Q: What does an ML model of the study of a defect (r²SCAN, against HSE06's band edges) give for Cl at an interstitial site in CuGaSe4Sn in I-4, tetragonal (remark: further charges may be stable)?
A: The defect formation energy at mid-gap under the most favorable growth conditions is 2.3 eV.

Q: What does ML-r²SCAN+rVV10 give for non-crystalline Mg–Ti–Zr–O (18.1 at.% Mg, 15 at.% Ti, 6.3 at.% Zr and 60.6 at.% O) (remark: a learned potential made the glass)?
A: The ΔE_form is -3.2 eV per atom.

Q: What does ML-r²SCAN+D4 give for AsScTe(101) surface in Pnma, orthorhombic?
A: The valence band maximum below the vacuum level is 4.4 eV.

Task: estimate the ML-r²SCAN with HSE06 band edges result for a film of ZrIr3 on c-BN(110) (remark: this method failed a lab check).
Answer: electron injection barrier 3.0 eV

Q: What does an ML model of a dielectric-dependent hybrid with spin–orbit coupling give for β-Ga1.5Sc0.5O3/β-Al1.25In0.5Ga0.25O3 on β-Ga2O3(−201) (remark: this method failed a lab check)?
A: The barrier height for electrons going from β-Ga1.5Sc0.5O3 to β-Al1.25In0.5Ga0.25O3 is 0.2 eV.

Task: estimate the ML-r²SCAN+rVV10 result for non-crystalline Si–Ga–O (21.1 at.% Si, 14.7 at.% Ga and 64.2 at.% O) (remark: a learned potential made the glass).
Answer: ΔE_form -2.6 eV per atom

Q: What does ML-r²SCAN give for Ca3Cu2Mg2Sb4 in P-3m1, trigonal?
A: The predicted bandgap is 0.3 eV.

Task: estimate the ML-r²SCAN result for Mg6Zn in I4/mmm, tetragonal.
Answer: shear modulus 21 GPa

Task: estimate the ML-r²SCAN+rVV10 result for Ba(110)/Ta3N5(110) (pseudobrookite structure) (remark: this method failed a lab check).
Answer: ideal work of separation 1.6 J/m2

Task: estimate the ML-r²SCAN result for thorium oxide selenide (ThOSe) in Pmna, orthorhombic (temperature: 300 K).
Answer: monoisotopic lattice thermal conductivity 5 W m⁻¹ K⁻¹

Q: What does ML-r²SCAN give for lithium lanthanum double tungstate (LiLaW2O8) in C2/c, monoclinic (temperature: 300 K)?
A: The monoisotopic lattice thermal conductivity is 2.3 W m⁻¹ K⁻¹.

Q: What does ML-r²SCAN give for GeMn2S4(100) surface in Fd-3m, cubic?
A: The specific surface energy is 0.4 J/m2.

Q: What does ML-r²SCAN+rVV10 give for BrCs3H2 in P-3m1, trigonal?
A: The CBM effective mass is 0.6 m0.

Q: What does ML-r²SCAN+U give for the (101) surface of K2CrF5 in Pnma (from the bulk band edges)?
A: The valence band maximum below the vacuum level is 5.8 eV.

Task: estimate the ML-r²SCAN+rVV10 result for NiSnTe2 in Pm-3m, cubic.
Answer: predicted bandgap 0.0 eV

Task: estimate the ML-r²SCAN with HSE06 band edges result for a Sr atom occupying a Ba lattice site in BaGa2O8Si2 in C2/c, monoclinic (at the allowed chemical potentials that minimize its formation energy) (remark: further charges may be stable).
Answer: formation energy for E_F in the middle of the band gap 0.3 eV

Q: What does ML-r²SCAN give for Sc3V4 in P4/mnc, tetragonal (remark: without LO-TO splitting)?
A: The maximum zone-center phonon frequency (no LO-TO splitting) is 275 1/cm.

Q: What does ML-r²SCAN+rVV10 give for the (100) facet of yttrium monosulphide (YS) in Fm-3m, cubic?
A: The WF is 2.3 eV.

Q: What does ML-r²SCAN+rVV10 give for non-crystalline Zr–Nb–Ba–O (18.7 at.% Zr, 9.7 at.% Nb, 5 at.% Ba and 66.6 at.% O) (remark: a learned potential made the glass)?
A: The ΔE_form is -3.4 eV per atom.

Q: What does ML-r²SCAN+rVV10 with HSE06 band edges give for C2/c Bi2Se3O10(100) with a F-43m ZnSe(110) overlayer?
A: The barrier height for holes going from ZnSe to Bi2Se3O10 is 2.6 eV.

Q: What does ML-r²SCAN give for a largely disordered La gate electrode on a-Al2O3 (remark: a learned potential made the glass; this method failed a lab check)?
A: The effective metal work function is 3.4 eV.

Q: What does ML-r²SCAN+U give for Cu3NiO8Si2 in Pmma, orthorhombic?
A: The CBM effective mass is 10 m0.

Q: What does ML-r²SCAN+rVV10 give for Na(110)/MoC(10−10) (tungsten carbide structure) (remark: this method failed a lab check)?
A: The ideal work of separation is 1.6 J/m2.

Q: What does ML-HSE06 with spin–orbit coupling give for the Zn0.8125Mg0.1875Se/In0.3125Ga0.6875P heterojunction (substrate: GaAs(001)) (remark: this method failed a lab check)?
A: The barrier height for holes going from Zn0.8125Mg0.1875Se to In0.3125Ga0.6875P is -0.6 eV.